According to ML-r2SCAN shifted to the HSE06 gap, H4Pb3Se3O8 in C2/m has a threshold energy for direct absorption of 1 per micrometer of 4.48 eV.

At the ML-r2SCAN+U shifted to the HSE06 gap level, rhombohedral calcium manganese titanium oxide (Ca3MnTi2O9) in #166 shows a threshold energy for direct absorption of 1 per micrometer of 3.46 eV.

According to ML-r2SCAN shifted to the HSE06 gap, Na2AlBSe4 in I-4 has a threshold energy for direct absorption of 1 per micrometer of 3.90 eV.

At the ML-r2SCAN shifted to the HSE06 gap level, CsMoHP2O9 in P21/c shows a threshold energy for direct absorption of 1 per micrometer of 4.58 eV.

At the ML-r2SCAN+U shifted to the HSE06 gap level, rhombohedral magnesium molybdenum hafnium oxide (Mg2MoHfO6) in #146 shows a threshold energy for direct absorption of 1 per micrometer of 2.10 eV.

At the ML-r2SCAN shifted to the HSE06 gap level, trigonal Cl6 Ge1 Li2 in #150 shows a threshold energy for direct absorption of 1 per micrometer of 4.35 eV.

According to ML-r2SCAN shifted to the HSE06 gap, orthorhombic strontium calcium chromium arsenide (SrCa2CrAs4) in #31 has a threshold energy for direct absorption of 1 per micrometer of 1.24 eV.

At the ML-r2SCAN+rVV10 shifted to the HSE06 gap level, YbNiI4 in C2/m shows a threshold energy for direct absorption of 1 per micrometer of 1.70 eV.

At the ML-r2SCAN+rVV10 shifted to the HSE06 gap level, CsCrSb2Se6Te in C2 shows a threshold energy for direct absorption of 1 per micrometer of 1.75 eV.

According to ML-r2SCAN+rVV10 shifted to the HSE06 gap, NaZn2AlTe4 in I-42m has a threshold energy for direct absorption of 1 per micrometer of 2.40 eV.

At the ML-r2SCAN shifted to the HSE06 gap + spin-orbit coupling level, monoclinic Au1 O1 Sr1 Te3 in #5 shows a threshold energy for direct absorption of 1 per micrometer of 0.76 eV.

At the ML-r2SCAN shifted to the HSE06 gap level, orthorhombic rubidium cerium oxide (Rb2CeO3) in #36 shows a threshold energy for direct absorption of 1 per micrometer of 4.29 eV.

At the ML-r2SCAN+U+rVV10 shifted to the HSE06 gap level, RhUBr6 in C2/m shows a threshold energy for direct absorption of 1 per micrometer of 2.33 eV.

At the ML-r2SCAN shifted to the HSE06 gap level, monoclinic Ce2 N6 S3 in #12 shows a threshold energy for direct absorption of 1 per micrometer of 2.02 eV.

According to ML-r2SCAN shifted to the HSE06 gap, trigonal O6 Rb1 Se2 Tl3 in #147 has a threshold energy for direct absorption of 1 per micrometer of 3.98 eV.

According to ML-r2SCAN+rVV10 shifted to the HSE06 gap, Na3CeSnSb6Te13 in P-4 has a threshold energy for direct absorption of 1 per micrometer of 1.26 eV.

According to ML-r2SCAN shifted to the HSE06 gap, trirutile lithium hexafluorogermanate has a threshold energy for direct absorption of 1 per micrometer of 9.26 eV.

According to ML-r2SCAN+U shifted to the HSE06 gap, orthorhombic lithium cobalt fluoride (Li5CoF8) in #65 has a threshold energy for direct absorption of 1 per micrometer of 5.21 eV.

According to ML-r2SCAN shifted to the HSE06 gap + spin-orbit coupling, YCuMo2O8 in P1 has a threshold energy for direct absorption of 1 per micrometer of 1.98 eV.

At the ML-r2SCAN shifted to the HSE06 gap level, trigonal rubidium potassium silver fluoride (RbKAgF6) in #156 shows a threshold energy for direct absorption of 1 per micrometer of 2.12 eV.

At the ML-r2SCAN shifted to the HSE06 gap level, monoclinic H6 In6 S3 Se1 Te2 in #4 shows a threshold energy for direct absorption of 1 per micrometer of 2.29 eV.

According to ML-r2SCAN shifted to the HSE06 gap, ErBi2O4Br in P4/mmm has a threshold energy for direct absorption of 1 per micrometer of 3.12 eV.

According to ML-r2SCAN shifted to the HSE06 gap, triclinic Be2 O20 Sb6 Si2 Sr3 Ti1 in #2 has a threshold energy for direct absorption of 1 per micrometer of 4.05 eV.

At the ML-r2SCAN+rVV10 shifted to the HSE06 gap level, monoclinic potassium thallium zinc chloride (KTlZnCl4) in #11 shows a threshold energy for direct absorption of 1 per micrometer of 5.39 eV.